Approximate values from a learned model for materials that may not exist (not simulated directly)

ML-r2SCAN+rVV10 run on Y6BaAs2Te3 [Aea2] finished: predicted fundamental gap including spin–orbit effects = 0.00 eV
ML-hybrid DFT (HSE06) run on Nb2Te4MoO16 [P21] finished: predicted fundamental gap including spin–orbit effects = 3.67 eV
ML-hybrid DFT (HSE06) run on ErAl3C3 [#62] (remark: 4f levels left out) finished: predicted fundamental gap including spin–orbit effects = 0.69 eV
ML-r2SCAN+rVV10 run on La6Pt2Ir [#66] finished: predicted fundamental gap including spin–orbit effects = 0.00 eV